* Ni2RhAl3 (C2/m, monoclinic), (20-1) facet: ML-DFT (LDA) surface energy 2.1 J/m2
* AgSn2GeAs4 (I-42m), (102) surface: ML-r2SCAN+rVV10 surface energy 0.5 J/m2